compound & functional & remark & density [g/cm³] \\
\hline
non-crystalline Al$_{0.77}$Zr$_{0.23}$O$_x$N$_y$ (N/(N+O) = 0.47) & ML-r2SCAN+rVV10 & a learned potential made the glass & 3.80 \\